# Predictions of a model fitted to DFT

- a-Ge44Si9Sb3S44: an ML model of a learned potential mass per unit volume 3.38 g/cc
- orthorhombic Ta3Tl3Cu2WO13 [#36]: ML-DFT (r2SCAN) clamped-ion permittivity ε∞ computed with the r2SCAN functional 6.19
- Ba2SnWO6 [R-3]: ML-DFT (r2SCAN) hole effective mass mh* 0.70 m₀
- cubic CoGe [#198]: ML-DFT (r2SCAN) αV/3 at 300 K 14.7 ppm/K
- amorphous 48.4SiO2·44.1HfO2·7.5P2O5: ML-r2SCAN with HSE06's shift (remark: a learned potential made the glass; this method failed a lab check) predicted band gap energy by the Tauc method 6.20 eV
- SrZrSi3O9 [P-6c2]: ML-DFT (r2SCAN) total (electronic + ionic) dielectric constant 8.2
- monoclinic La5In2O12 [#12]: ML-hybrid DFT (HSE06) predicted bandgap 0.12 eV
- monoclinic AgCuCoF6 [#15]: ML-r2SCAN+U hole effective mass mh* 5.2 m₀
- tetragonal Sc2GeNbO2 [#115]: ML-DFT (r2SCAN) bulk modulus B 149 GPa
- tetragonal KAgI2 [#113]: ML-DFT (r2SCAN) clamped-ion permittivity ε∞ computed with the r2SCAN functional 3.86
- amorphous 85.7SiO2·9.1La2O3·5.1Y2O3: ML-DFT (r2SCAN) (remark: a learned potential made the glass) formation energy per atom -3.12 eV per atom
- monoclinic NaGe2Mo2O10H3 [#12]: ML-hybrid DFT (HSE06) electronic part of the relative permittivity (εel) 3.80
- orthorhombic CuCr2O4 [#62], Cr vacancy (V_Cr) diffusion, ion charge: 2, path: the easiest: ML-r2SCAN on a learned potential's paths migration barrier Em 2.00 eV
- amorphous 34.8Al2O3·55.1SiO2·10.1Sc2O3: ML-DFT (r2SCAN) (remark: a learned potential made the glass) formation energy per atom -3.11 eV per atom
- interface between Hf2Cu and 4H-SiC(0001): ML-DFT (r2SCAN) interface energy per unit area 1.00 J/m^2
- Ti3Ru on amorphous HfO2 with 4.5 O/nm² between them: ML-DFT (r2SCAN) (remark: a learned potential made the glass) rigid work of separation 3.92 J/m^2
- cubic LaAlF6 [#225], temp. 300 K: ML-DFT (r2SCAN) lattice contribution to thermal conductivity in the isotopically pure limit 3.3 W/(m·K)
- orthorhombic ordered Cs0.75Rb0.25Au [#47]: ML-DFT (r2SCAN) electron effective mass m* 0.28 m₀
- fcc Pt, Mo in dilute solid solution: ML-DFT (r2SCAN) ΔH_sol (elemental solute reference) -1.81 eV
- hexagonal La4AlN2 [#194], (10-13)-oriented surface: ML-DFT (r2SCAN) surface energy σ 0.81 J/m^2
- crystalline NiRu/a-SiO2 interface: ML-DFT (r2SCAN) (remark: a learned potential made the glass) rigid work of separation 0.72 J/m^2
- Ce4Os7 [P-3m1]: ML-DFT (r2SCAN) predicted bandgap 0.00 eV
- tetragonal Y4CoIn3 [#123]: ML-DFT (r2SCAN) plasma energy 3.34 eV
- CsHSeO3 [P-1]: ML-DFT (r2SCAN) (remark: without LO-TO splitting) top zone-centre optical mode 3115 cm-1
- Pt(001)–Sr2TiO4(001) interface: ML-r2SCAN+rVV10 with HSE06 band edges electron barrier height 1.01 eV
- amorphous Lu88Si7Sr5 oxynitride with 22% N: ML-r2SCAN+rVV10 (remark: a learned potential made the glass) formation energy per atom -3.15 eV per atom
- amorphous Ga20Te51Se29: ML-r2SCAN with HSE06's shift (remark: a learned potential made the glass; this method failed a lab check) predicted band gap energy by the Tauc method 0.74 eV
- KLiPuCl5 [C2/c]: ML-r2SCAN+U+rVV10 hole effective mass mh* 27.3 m₀
- Mg3Ni6Bi4P3Pt4 [R3m], (11-20) surface: ML-r2SCAN+rVV10 surface energy σ 1.23 J/m^2
- a-Si14As36Te38S12: ML-hybrid DFT (HSE06) (remark: a learned potential made the glass) predicted Eg excluding tail states 1.72 eV
- BiGa/a-HfO2 interface, interfacial oxygen 4.5 nm⁻²: ML-DFT (r2SCAN) (remark: a learned potential made the glass) rigid work of separation 2.38 J/m^2
- RuO(PO4) [C2/c]: ML-HSE06, on the structure from r2SCAN high-frequency dielectric constant (HSE06) 7.36